Rough figures, taken from calculations and perturbed at random

Calculations on a complex of a Ga_Si substitution and O replacing a C atom in 4H-SiC (space group P63mc) with approximate HSE06 yield an energy of the +1/0 transition above the valence band top of 2.8 eV.

With approximate HSE06, we obtain for Be in place of one Ga atom next to P replacing a N atom in wurtzite GaN (remark: Be_Ga–P_N can rearrange into a lower defect) an energy of the +1/0 transition above the valence band top of 0.9 eV.

With approximate HSE06, we obtain for a single Si vacancy adjacent to the Al_Si substitutional defect in silicon a thermodynamic charge transition level (-1/-2) from the valence band of 0.81 eV.

Calculations on a single Ta atom replacing Zr paired with Ga occupying one Zr site at nearest-neighbour distance in monoclinic ZrO2 (space group P21/c) with approximate HSE06 yield a transition level above valence band (0/-1) of 4.42 eV.